Estimates, from a fitted model

Columns: ML-estimated incompressibility [gigapascals]; ML-estimated linear thermal expansion coefficient [10⁻⁶/K]
Ba₂PdTiO₆: 139 10.0
neodymium digermanate: 133 8.2
CrGeO₄ (I4₁/amd, #141): 170 6.6
Cs₂Nd₃Co₃Ag₃S₁₀: 40.8 15.8
SrReH₉: 26.5 24.7
Zr2Pt: 144 11.1
Zn(AlSi)₂: 78 12.3
CAs: 61 15.6
Tl₂Ta₉S₁₁: 92 9.9
Mg0.172Zn0.043Fe0.762O: 159 11.4
Fe₄Te₅: 31.4 22.5
WMo₂O₉ (P2₁/c, #14): 41.4 15.5
Rb₂Sb₃: 14.8 28.0
Rb₄CoBr₄Cl₂: 15.9 31.3
Cr₂P₄CuO₁₄: 84 6.5
B₃RuO₇: 160 5.2